Machine-learning estimates, not calculations

Calculations on Ir(001) on Ca-ended CaZrO3(010) (orthorhombic perovskite structure) with ML-predicted r2SCAN+rVV10 (remark: this method failed a lab check: a work of adhesion's change between two substrates) yield a W_sep of 1.49 J/m^2.
With ML-predicted r2SCAN+rVV10, we obtain for the antiperovskite Ti3InN(111)/hexagonal Hf(0001) interface a W_sep of 4.12 J/m^2.
Calculations on the cubic SrTl(100)/stannite Ag2ZnSnS4(001) interface with ML-predicted r2SCAN+rVV10 (remark: this method failed a lab check: work of separation) yield a W_sep of 2.5 J/m^2.
With ML-predicted r2SCAN+rVV10, we obtain for the hexagonal TiB2(0001)/fcc Ag(111) interface a W_sep of 3.72 J/m^2.
With ML-predicted r2SCAN+rVV10, we obtain for the spinel Mg2GeO4(110)/orthorhombic SrZrO3(001) interface a W_sep of 3.1 J/m^2.
Calculations on the cubic AgBr(100)/SiC(100) [F-43m] interface with ML-predicted r2SCAN+rVV10 yield a W_sep of 2.11 J/m^2.
With ML-predicted r2SCAN+rVV10, we obtain for the tetragonal Ba2Nb5O9(001)/Heusler Co2MnSn(100) interface a W_sep of 3 J/m^2.
Calculations on the tetragonal AgAlSe2(110)/tetragonal Ba2ZnN2(101) interface with ML-predicted r2SCAN+rVV10 yield a W_sep of 0.53 J/m^2.
With ML-predicted r2SCAN+rVV10, we obtain for the trigonal Pd3P2S8(0001)/hexagonal InGaO3(0001) interface a W_sep of 0.5 J/m^2.
With ML-predicted r2SCAN+rVV10, we obtain for Fm-3m Ag(111) on R-3 CaPtF6(01-12) (remark: this method failed a lab check: work of separation) a W_sep of 0.76 J/m^2.
Calculations on the rock-salt ThP(100)/tetragonal Hf2Si(101) interface with ML-predicted r2SCAN+rVV10 yield a W_sep of 2.36 J/m^2.
With ML-predicted r2SCAN+rVV10, we obtain for the L21 Co2MnAl(100)/orthorhombic CaZrO3(010) interface (remark: this method failed a lab check: work of separation) a W_sep of 2.12 J/m^2.